Properties predicted by machine learning for real and hypothetical materials

La2Sr3N4 (space group #15) / ML-HSE06 / predicted band gap: 1.43 eV
a-B0.83Na0.11P0.06O1.45 / ML-r²SCAN+rVV10 (remark: a learned potential made the glass) / Young modulus: 37.5 GPa
Zn3S2Cl2 (space group P-4m2) / an ML model of a calculation of effective masses (r²SCAN on HSE06's structure, without spin-orbit coupling) / direction-averaged hole mass: 1.15 m₀
Sn4Ga4Sr3 (space group #71) / ML-r2SCAN / shear modulus μ: 16.2 GPa
CaSrBa2Se4 (space group #10) / ML-r2SCAN / conduction-band effective mass: 0.43 m₀
MoW/Al2O3, with 7 O/nm² at the interface / ML-r2SCAN (remark: a learned potential made the glass; this method failed a lab check) / effective gate work function φ_m,eff: 4.84 eV
(010) NbBe3Si surface (space group #63) / ML-r²SCAN+rVV10 / electron work function: 4.71 eV
HgRb2Se2 (space group #71) / ML-r²SCAN+rVV10 / r2SCAN-BTE orientationally averaged lattice thermal conductivity at 300 K in the isotopically pure limit: 0.81 W m⁻¹ K⁻¹
LaCd (111)/GaF3 (0001) / ML-r²SCAN+rVV10 with HSE06 band edges (remark: this method failed a lab check) / Schottky barrier Φ_n: 0.52 eV
HfK2F6 (space group #4) / ML-r2SCAN / shear modulus μ: 13.9 GPa
C16H13N3O5 (space group P21), at 300 K / ML-r2SCAN / isotopically pure κ_ph: 1.33 W m⁻¹ K⁻¹
In2Al3N5 (space group P63/mmc), (10-10) surface / ML-r2SCAN / γ_surf: 1.53 J m-2